## β-Al0.25In0.25Ga1.5O3/β-Al1.5In0.25Ga0.25O3 heterojunction (substrate: β-Al1.25In0.5Ga0.25O3(001))
an ML model of a dielectric-dependent hybrid + SOC results
remark: this method failed a lab check
valence-band edge of the first layer above that of the second layer: 0.3 eV

## KTa0.5Nb0.5O3/K0.5Ag0.5Nb0.25Sb0.75O3 heterojunction (substrate: Ba0.5Pb0.5SnO3(001))
an ML model of a dielectric-dependent hybrid + SOC results
remark: this method failed a lab check
valence-band edge of the first layer above that of the second layer: 0.0 eV

## PbTiO3/AgNbO3 on Ba0.5Sr0.5Sn0.25Ge0.75O3(001)
an ML model of a dielectric-dependent hybrid + SOC results
remark: this method failed a lab check
valence-band edge of the first layer above that of the second layer: 0.3 eV

## SrSnO3/KNb0.5Sb0.5O3 heterojunction (substrate: GdScO3(001))
an ML model of a dielectric-dependent hybrid + SOC results
remark: this method failed a lab check
valence-band edge of the first layer above that of the second layer: -0.2 eV

## BiScO3/PbZrO3 on SrSn0.5Ti0.5O3(001)
an ML model of a dielectric-dependent hybrid + SOC results
remark: this method failed a lab check
valence-band edge of the first layer above that of the second layer: -0.1 eV

## LaGa0.5Y0.5O3/Sr0.5Pb0.5TiO3 on Sr0.5Pb0.5TiO3(001)
an ML model of a dielectric-dependent hybrid + SOC results
remark: this method failed a lab check
valence-band edge of the first layer above that of the second layer: -1.1 eV

## β-AlIn0.25Ga0.75O3/β-AlIn0.5Ga0.5O3 heterojunction (substrate: β-Ga2O3(010))
an ML model of a dielectric-dependent hybrid + SOC results
remark: this method failed a lab check
valence-band edge of the first layer above that of the second layer: 0.0 eV

## LaYO3/BiScO3 on SrZrO3(001)
an ML model of a dielectric-dependent hybrid + SOC results
remark: this method failed a lab check
valence-band edge of the first layer above that of the second layer: -0.8 eV

## SrTiO3/La0.5Bi0.5ScO3 heterojunction (substrate: SrTiO3(001))
an ML model of a dielectric-dependent hybrid + SOC results
remark: this method failed a lab check
valence-band edge of the first layer above that of the second layer: -0.7 eV

## LaScO3/PbZrO3 heterojunction (substrate: Ba0.5Sr0.5TiO3(001))
an ML model of a dielectric-dependent hybrid + SOC results
remark: this method failed a lab check
valence-band edge of the first layer above that of the second layer: -0.8 eV

## β-(Al0.625Ga0.375)2O3/β-(Al0.75Ga0.25)2O3 heterojunction (substrate: β-Ga2O3(−201))
an ML model of a dielectric-dependent hybrid + SOC results
remark: this method failed a lab check
valence-band edge of the first layer above that of the second layer: 0.1 eV

## BaTiO3/K0.5Ag0.5Nb0.25Sb0.75O3 on KTa0.5Nb0.5O3(001)
an ML model of a dielectric-dependent hybrid + SOC results
remark: this method failed a lab check
valence-band edge of the first layer above that of the second layer: 0.2 eV

## β-Al1.25In0.5Ga0.25O3/β-(Al0.25Ga0.75)2O3 heterojunction (substrate: β-Al0.25Ga1.75O3(001))
an ML model of a dielectric-dependent hybrid + SOC results
remark: this method failed a lab check
valence-band edge of the first layer above that of the second layer: -0.1 eV

## La0.5Y0.5Al0.5Sc0.5O3/SrSn0.25Ti0.75O3 heterojunction (substrate: SrTiO3(001))
an ML model of a dielectric-dependent hybrid + SOC results
remark: this method failed a lab check
valence-band edge of the first layer above that of the second layer: -0.1 eV

## β-Ga2O3/β-AlIn0.25Ga0.75O3 heterojunction (substrate: β-Al0.75Ga1.25O3(001))
an ML model of a dielectric-dependent hybrid + SOC results
remark: this method failed a lab check
valence-band edge of the first layer above that of the second layer: 0.1 eV

## KTa0.5Sb0.5O3/Na0.5Ag0.5TaO3 heterojunction (substrate: KTaO3(001))
an ML model of a dielectric-dependent hybrid + SOC results
remark: this method failed a lab check
valence-band edge of the first layer above that of the second layer: -0.9 eV

## LaFeS3/BiSc0.75In0.25O3 heterojunction (substrate: CaSn0.25Ge0.75O3(001))
an ML model of a dielectric-dependent hybrid + SOC results
remark: this method failed a lab check
valence-band edge of the first layer above that of the second layer: -0.8 eV

## LaGa0.75Sc0.25O3/AgTaO3 on LSAT(001)
an ML model of a dielectric-dependent hybrid + SOC results
remark: this method failed a lab check
valence-band edge of the first layer above that of the second layer: -0.8 eV

## β-Al2O3/β-In0.5Ga1.5O3 on β-Al0.5Ga1.5O3(001)
an ML model of a dielectric-dependent hybrid + SOC results
remark: this method failed a lab check
valence-band edge of the first layer above that of the second layer: -0.5 eV

## K0.5Na0.5SbO3/CaZrO3 heterojunction (substrate: KNbO3(001))
an ML model of a dielectric-dependent hybrid + SOC results
remark: this method failed a lab check
valence-band edge of the first layer above that of the second layer: -0.1 eV

## SrZr0.75Hf0.25O3/Ba0.5Ca0.5ZrO3 heterojunction (substrate: SrTiO3(001))
an ML model of a dielectric-dependent hybrid + SOC results
remark: this method failed a lab check
valence-band edge of the first layer above that of the second layer: 0.0 eV

## β-Al1.5In0.25Ga0.25O3/β-AlGaO3 heterojunction (substrate: β-Al0.5In0.25Ga1.25O3(010))
an ML model of a dielectric-dependent hybrid + SOC results
remark: this method failed a lab check
valence-band edge of the first layer above that of the second layer: -0.2 eV

## Y0.5Bi0.5LuO3/SrHfO3 on La0.5Y0.5ScO3(001)
an ML model of a dielectric-dependent hybrid + SOC results
remark: this method failed a lab check
valence-band edge of the first layer above that of the second layer: 1.5 eV

## BaTiO3/BiAl0.5Ga0.5O3 heterojunction (substrate: SrTiO3(001))
an ML model of a dielectric-dependent hybrid + SOC results
remark: this method failed a lab check
valence-band edge of the first layer above that of the second layer: -0.5 eV